Estimates, from a fitted model

Columns: ML-estimated volume modulus [GPa]; ML-estimated total thermal conductivity [W/(cm K)]; ML-estimated heat of formation [eV atom⁻¹]; ML-estimated melting point T_m [kelvin]; ML-estimated shear modulus [GPa]
triclinic Ca2 S8 Si3 (P-1) 42.7 0.020 -1.32 1143 21.1
Y0.85Tb0.15 39.8 0.10 -0.07 1599 23.8
Cr7 O3 184 0.073 -1.00 1834 93
B6 Fe1 238 0.30 -0.19 1943 200
N2 Se1 Ti2 165 0.065 -1.50 2056 78
Co1 O4 Ta1 199 0.053 -2.32 2003 99
MnS1.8O0.2 65 0.026 -0.82 1152 34.4
Ca1 F3 K1 50 0.044 -3.74 1409 28.1
Al1 Ga3 62 0.68 -0.05 410 30.1
Dy3Ti3Bi2BrO13 113 0.012 -2.99 1672 52
Zn2MnAu3 119 0.39 -0.25 1072 29.9
Ba1 F9 Ga2 Na1 48.9 0.015 -3.30 995 25.1
Cs2BaAs2O7 33.6 0.012 -2.15 1222 17.1
Br3 Cu1 Rb1 15.2 0.0066 -1.14 707 7.0
Li5BiMo4O16 49.3 0.015 -2.10 1053 25.6
Eu1 I3 17.0 0.010 -1.50 841 8.4
Al3 Co5 169 0.28 -0.39 1645 83
Mn0.7Zn0.3SnS2 43.9 0.009 -0.71 1094 21.8
cubic F6 Fe1 Mg2 (Fm-3m) 100 0.040 -3.40 1377 47.7
Ca6 H2 Ni3 O19 Te3 131 0.022 -2.17 1677 57
HfH1.9208F0.0392 135 0.25 -0.52 1508 41.7
hexagonal As1 Re3 (P-6m2) 291 0.21 -0.02 2325 137
B2 C1 Hf1 Pd2 213 0.13 -0.52 1939 80
Zr0.25Pd0.75C0.74O0.14 156 0.16 -0.27 1500 48.5